compound & space group & theory & bulk modulus B$_{0}$ [GPa] \\
\hline
NiSi2O6 & P42/mnm & ML-r²SCAN+rVV10 & 290 \\
WAl & P63/mmc & ML-r2SCAN & 200 \\